Task: estimate the ML-r2SCAN+SOC result for Ba2Cl6Mg [P2_1/c].
Answer: r2SCAN+SOC band gap 6.16 eV

Q: What does ML-r2SCAN+rVV10 shifted to the HSE06 gap give for Hg2S3Sr [P-3m1]?
A: The threshold energy for direct absorption of 10 per micrometer is 3.03 eV.

Q: What does ML-r2SCAN give for Cs2HgSnTe2S2 [C2/c]?
A: The modulus of elasticity in tension is 17.7 GPa.

Q: What does ML-r2SCAN+U shifted to the HSE06 gap give for FrUTiO5 [P1]?
A: The estimated absorption onset energy minus bandgap is 0.912 eV.

Q: What does ML-r2SCAN give for B2C2Mg [Pnnm] (temp. 300 K)?
A: The lattice thermal conductivity is 46 W m⁻¹ K⁻¹.

Task: estimate the ML-HSE06 result for Al4Mg3O18Sr3Te2 [P321].
Answer: estimated min. direct gap 5.27 eV

Task: estimate the ML-r2SCAN+rVV10 and r2SCAN result for ordered Sr0.8Ca0.2Te [I4/mmm].
Answer: m* (hole polaron) 0.81 m_e

Q: What does ML-r2SCAN give for CrNb2V3 [R-3m]?
A: The max. plasma freq. is 3.47 eV.

Task: estimate the ML-r2SCAN+rVV10, against HSE06's band edges result for iron substituting for germanium in ordered GeSe0.25S0.75 [P-1].
Answer: deepest defect transition level, from the nearer of the VBM and CBM 0.51 eV

Task: estimate the ML-r2SCAN with HSE06 band edges result for Ti3AlC2 on Si(110), with segregated Sr (remark: this method failed a lab check).
Answer: p-type Schottky barrier height 0.79 eV

Task: estimate the ML-r2SCAN+rVV10 and r2SCAN result for AsGa3Se3 [Cm].
Answer: position of the strongest infrared absorption band 237 cm^-1

Q: What does ML-r2SCAN give for ThCoAg2BiTe2O4 [P63mc]?
A: The density is 8.43 g/cm^3.